Predictions of a model fitted to DFT:

At the ML-r2SCAN+rVV10 with HSE06 band edges level, a V_{Bi} center in AgBi3Te5 (C2/m) (in the growth that favours it most) (remark: further charges may be stable) shows a midgap formation energy of 0.40 eV.

According to ML-r2SCAN+rVV10, a Cu2AgPb(010) slab (Cmce) has a surface energy of 0.66 J m-2.

According to ML-r2SCAN+rVV10, MgCoZn2 (I4/mmm) has a compression modulus of 98 GPa.

According to ML-r2SCAN+rVV10, RbNa2NbCl8 (P-1) has an electron effective mass of 4.5 m0.

At the ML-DFT-HSE06 level, PH4Br (P4/nmm) shows an estimated E_gap of 5.29 eV.

According to ML-r2SCAN+rVV10, amorphous Si0.73Ca0.15Y0.12O1.79 (remark: a learned potential made the glass) has a gravimetric density of 2.79 g/cm3.

According to ML-DFT-r2SCAN, SrBi2O3(TeO3) (R3) has a ΔHf of -1.60 eV/atom.

According to ML-DFT-HSE06, a V_{P} center in BeSiAsP (Cc) (remark: further charges may be stable) has a (+1/0) charge transition level above the VBM of 0.94 eV.

At the ML-r2SCAN+rVV10 with HSE06 band edges level, a Ta5B6(111) contact to Sb2Se3(100) (remark: this method failed a lab check) shows an Ec − EF at the interface of 0.60 eV.

According to ML-r2SCAN, quasi-harmonic to first order, Hf2Ga (Cm) has a r2SCAN-calculated average linear thermal expansivity at T = 300 K of 8.2 ppm/K.

According to ML-r2SCAN+rVV10, Ta(110) in contact with Al-terminated V2AlC(0001) (remark: this method failed a lab check) has a reversible work per unit area to separate the interface into two free surfaces of 4.32 J m-2.

According to ML-DFT-r2SCAN, the (20-1) surface plane of AlO(OH) (C2/m) has a surface energy of 0.51 J m-2.

According to ML-DFT-r2SCAN, K2CrSe3 (P-1) has an electron effective mass of 4.3 m0.

At the ML-r2SCAN and r2SCAN+rVV10 level, InGa7Cu6P2S12 (P-4m2) shows a static dielectric constant of 10.3.

At the ML-r2SCAN+U+rVV10 level, HgMn4Br8 (R-3m) shows a hole eff. mass of 1.83 m0.

At the ML-r2SCAN with HSE06 band edges level, Pd2B on Si(001), with segregated B (remark: this method failed a lab check) shows an Ec − EF at the interface of 0.70 eV.